Predictions of a model fitted to DFT for real and hypothetical materials (not calculations):

* Ca2PN in Cmcm: ML-r²SCAN wavelength of the reflectance dip 506 nm
* Cu2Hf in Cmcm: ML-r²SCAN fractional change in magnetic moment per fractional change in volume 0.70
* Sn5As2 in Ibam: ML-r²SCAN product of resistivity and electron mean free path along the most favourable axis 25.0 ×10⁻¹⁶ Ω m²
* K4Sr2Zn18N3 in P321: ML-r²SCAN magnetization M 0.000 μ_B/atom
* LiI4 in C2/m: ML-r2SCAN+rVV10 shifted to the HSE06 gap real part of the complex refractive index at 589 nm 3.17
* In4MgRuGa2 in P4/mmm: ML-r²SCAN r.m.s. Fermi speed 6.89 ×10⁵ m/s
* TlGaP2 in I-42d: ML-r2SCAN+rVV10 and r2SCAN hole-polaron mass m_pol 0.255 mₑ
* Y2Mg5Ga2 in P4/mmm: ML-r²SCAN unscreened Drude plasma frequency ħω_p 4.35 eV
* CrCo2AsO6 in R3: ML-r2SCAN+U m_n* parallel to the (001) plane 4.5 mₑ
* BaSnTe3 in Cc: ML-r2SCAN + SOC SOC-induced spin-splitting parameter α (conduction band) 0.4360 eV Å
* Sr2Ca2Sn3Te8 in P1: ML-r2SCAN+rVV10 shifted to the HSE06 gap real part of the complex refractive index at 589 nm 3.62
* Ta2Ir3Rh2 in C2/m: ML-r²SCAN minimum plasma energy ħω_p 3.57 eV
* Ca4NiO5 in C2/c: ML-r²SCAN spontaneous magnetization 0.004 T
* amorphous Al68Ge16Cu16 oxynitride with 7% N: ML-r2SCAN+rVV10 (remark: a learned potential made the glass) average cation CN 4.54
* TiNiGa in P-62m: ML-r2SCAN+rVV10 highest magnetic moment on any atom 0.379 μB
* orthorhombic TiB(101) deposited on cubic PbS(100): ML-r2SCAN+rVV10 interfacial dipole energy -0.26 eV